Within ML-r2SCAN, dilute-limit Mn incorporation in Rh (rhodium) [Im-3m] is found to have a heat of solution from its element of -0.95 eV.
AgSbF4 [C2/c] was studied in ML-HSE06, where its predicted band gap equals 4.24 eV.
Within ML-r²SCAN with HSE06's shift, amorphous Si19Ga11Se70 (remark: a learned potential made the glass; this method failed a lab check) is found to have a predicted Tauc gap of 1.92 eV.
PtCu4Ge [C2/m] was studied in ML-HSE06, where its predicted band gap equals 0.00 eV.